Estimates, from a fitted model

For each compound: ML-estimated Debye characteristic temperature [K]; ML-estimated enthalpy of formation [eV/atom]; ML-estimated rigidity modulus [GPa]; ML-estimated volume per atom [Å³]
NbGeB2: 630 -0.48 140 11.26
Ta2Al2CuP6O24: 440 -2.67 40 13.11
Ir0.5684Pd0.0116Rh0.36Se2: 230 -0.43 44 18.93
Nb0.97Rh0.03: 270 -0.05 35 17.89
ZrGeNi (space group Pnma): 440 -0.84 90 15.56
FeSiRu2: 430 -0.37 120 12.72
YAgGe: 340 -0.70 56 20.4
LaPd3.88Pt0.12Sn2: 210 -0.80 30 19.38